Rough figures, taken from calculations and perturbed at random.

The approximate r2SCAN+rVV10 with HSE06 band edges electron barrier from the lower sheet into the upper for a molybdenum sulfide selenide/PtSTe heterobilayer is -0.5 eV.
The approximate r2SCAN with HSE06 band edges value of the hole barrier for YSb on AlN(0001) (remark: this method failed its lab check) is 3.55 eV.
Question: For an antimony-vacancy complex in alpha-Ge, what is the transition level above valence band (-2/-3) in approximate r2SCAN meta-GGA? Answer: 0.17 eV.
The hole barrier from the lower sheet into the upper obtained with approximate r2SCAN+rVV10 with HSE06 band edges for SnS on GaTe (remark: this method failed a lab check: barrier for holes) is about -0.76 eV.
What does approximate r2SCAN (VASP, relaxed) give for the segregation energy from the bulk of As for Si in plane 5 (site 3, with 4 Si as neighbours) at a contact of amorphous Ti0.50Si0.50 on Si, wide sample 1? -0.39 eV.
If you need the conduction offset (film less substrate) for a film of tellurium dioxide (110) on SrMg2As2 (0001), approximate r2SCAN+rVV10 with HSE06 band edges gives about 0.38 eV.
The segregation energy from the bulk that approximate HSE06 with spin–orbit coupling assigns to Si-site As at the junction of amorphous Ni0.50(Si,Ge)0.50 with Si0.5Ge0.5 (sample no. 4, layer 2, site no. 1, local environment: 3 Ge, 1 Si) is about -1.08 eV.
For substitutional carbon adjacent to substitutional arsenic in diamond-cubic Ge (Fd-3m), the binding energy (positive if they attract) (between neutral defects) expected from approximate HSE06 hybrid DFT is 0.06 eV.
The predicted lowest energy found relative to the nearest pair (charge +1, 4.54 Å apart) for O on N's site next to Sc on Ga's site in wurtzite GaN (P63mc), using approximate r2SCAN meta-GGA, is 0.4 eV.
The electron barrier from the first layer into the second that approximate HSE06 with spin–orbit coupling assigns to the junction between Ge0.90625Sn0.09375 and Si0.21875Ge0.78125 on Ge(001) is 0.07 eV.
Note on a gallium monovacancy adjacent to oxygen-site nitrogen in InGaZnO4 (P2/m, ordered alloy structure) (remark: the host may rearrange around N_O–v_Ga(+4); N_O–v_Ga(+4) may not be converged; N_O(+4) may not be converged; the host may rearrange around v_Ga(0); v_Ga can rearrange into a lower defect): binding energy (positive if they attract) (N_O(+4) + v_Ga(0) → N_O–v_Ga(+4)) with approximate PBE0 is 5.53 eV.
Approximate r2SCAN meta-GGA predicts the top of the highest hop in which the guest moves for vacancy-assisted diffusion of substitutional indium on gallium sites in Ga2O3 (C2/m, β-phase, q = -3) (remark: The r2SCAN search in the smaller supercell gave a path whose top lies 0.4 eV above this path's highest saddle in that same cell) to be 1.5 eV.
For the segregation energy (from the interior of AlN) for S in place of N at the interface of AlN on GaN(0001) (2.85×10¹⁴ per cm²), the approximate HSE06 hybrid DFT value is -0.5 eV.
